Estimated by a model fitted to DFT

## Ni (001)–baddeleyite-structured ZrO2 (111) interface
ML-r2SCAN+rVV10 results
remark: this method failed a lab check: a work of adhesion's change between two substrates
work of separation (WoS): 1.6 J m-2

## Fm-3m Rb2O(110) on Pm-3m SrTiO3(110)
ML-r2SCAN+rVV10 results
work of interfacial separation: 0.7 J m-2

## CsCl-type VTc (110)/ζ-Fe2N-type W2C (101) stack
ML-r2SCAN+rVV10 results
work of interfacial separation: 5 J m-2

## cubic FeCo (110)/orthorhombic La2TiO5 (001) stack
ML-r2SCAN+rVV10 results
remark: this method failed a lab check: work of separation
work of interfacial separation: 1.5 J m-2

## α-Co2Si (100)/t-HfO2 (001) stack
ML-r2SCAN+rVV10 results
remark: this method failed a lab check: work of separation
work of interfacial separation: 2 J m-2

## rhombohedral PtTe (0001)/cubic Laves phase NdMg2 (111) stack
ML-r2SCAN+rVV10 results
work of interfacial separation: 1.9 J m-2

## orthorhombic V2C (010)/rhombohedral RbHoS2 (0001) stack
ML-r2SCAN+rVV10 results
remark: this method failed a lab check: work of separation
work of interfacial separation: 0.4 J m-2

## cubic Ca (110)/orthorhombic YF3 (010) stack
ML-r2SCAN+rVV10 results
remark: this method failed a lab check: work of separation
work of interfacial separation: 0.6 J m-2

## P63/mmc NiAs(10-10) on C2/m BaBiO3(111)
ML-r2SCAN+rVV10 results
remark: this method failed a lab check: work of separation
work of interfacial separation: 1.4 J m-2

## orthorhombic InBr (110)/rhombohedral CaCN2 (01-12) stack
ML-r2SCAN+rVV10 results
work of interfacial separation: 0.4 J m-2

## orthorhombic SrZrO3 (010)/tetragonal CdSnP2 (100) stack
ML-r2SCAN+rVV10 results
work of interfacial separation: 0.7 J m-2

## Al (001)–B-terminated MgB2 (0001) interface
ML-r2SCAN+rVV10 results
remark: this method has passed no lab check, and failed one on pairs that react
work of separation (WoS): 4 J m-2

## C11b TaNi2 (001)/orthorhombic CuSe2 (001) stack
ML-r2SCAN+rVV10 results
work of interfacial separation: 3.1 J m-2

## cubic RuAl (100)/orthorhombic Al4CO4 (010) stack
ML-r2SCAN+rVV10 results
remark: this method failed a lab check: work of separation
work of interfacial separation: 1.9 J m-2

## NaCl-type InTe (110)/α-BaCu2Se2 (001) stack
ML-r2SCAN+rVV10 results
remark: this method failed a lab check: work of separation
work of interfacial separation: 1.1 J m-2

## Pm-3m YZn(100) on Fd-3m Bi2Ru2O7(100)
ML-r2SCAN+rVV10 results
work of interfacial separation: 6.4 J m-2